# Approximate values from a learned model for possibly hypothetical materials (not first-principles results)

At the ML-r²SCAN level, Sr2YAsO6 (I4/m) shows a directionally averaged lattice thermal conductivity κ_l at 300 K for a monoisotopic composition (Peierls–Boltzmann equation, r2SCAN) of 2.72 W/m-K. According to ML-r²SCAN+rVV10, a-Si0.38Te0.38Se0.13S0.11 (remark: a learned potential made the glass) has an energy of formation ΔE_f of -0.14 eV/atom. According to ML-r²SCAN, Pa2Fe3Co (P63/mmc) has a Drude plasma energy ħΩ_p of 2.57 eV. At the ML-r²SCAN level, the (100) surface of Zn4Si3Hg2O12 (Fddd) (from the bulk band edges) shows an ionization energy of 7.01 eV. According to ML-r²SCAN+rVV10, ML α-In2Se3 (octahedral In down) in contact with Sb (01-12) has an unrelaxed work of separation W_sep of 0.36 J/m². According to ML-r²SCAN+rVV10, RbErO2 (10-14) with a ZnSe (110) overlayer (remark: this method failed a lab check) has an ideal work of separation (W_sep) of 0.57 J/m². At the ML-r²SCAN level, Mn3Ir deposited on amorphous HfO2 (remark: a learned potential made the glass) shows an unrelaxed work of separation of 2.59 J/m². According to ML-r²SCAN+rVV10, amorphous In64Sn16Ga13W7 oxide (remark: a learned potential made the glass) has an energy of formation ΔE_f of -1.85 eV/atom. At the ML-r²SCAN+rVV10 level, PrCoC (P42/mmc) (remark: 4f levels left out) shows an estimated bandgap energy of 0.00 eV. At the ML-r²SCAN+rVV10 level, two-layer CuC3NH4I (remark: this method failed a lab check) shows a work of adhesion (W_ad) of 0.224 J/m². According to ML-r²SCAN+rVV10, a-Ge-B-H (11 at.% B and 7 at.% H, balance Ge, 2.381 g/cm3) (remark: a learned potential made the glass) has a Young's modulus of elasticity of 104 GPa. According to ML-r²SCAN+rVV10, Bi(0001) on Li3PO4(110) (lithiophosphate structure) (remark: this method failed a lab check) has a separation work of 0.21 J/m². At the ML-r²SCAN+rVV10 with HSE06 band edges level, monolayer WS2 on HfN(100) (remark: this method failed a lab check) shows an n-type Schottky barrier of 0.29 eV. At the ML-r²SCAN level, RuB2 on Si(001) shows an interface energy of 1.20 J/m². At the ML-r²SCAN level, Co2Ga4O9 (C2/m) shows a m_h* of 7.2 m_0. According to ML-HSE06 with spin–orbit coupling, In0.125Ga0.875As0.4375Sb0.5625/GaAs on ZnSe(001) (remark: this method failed a lab check) has a conduction band offset of GaAs with respect to In0.125Ga0.875As0.4375Sb0.5625 of -0.11 eV.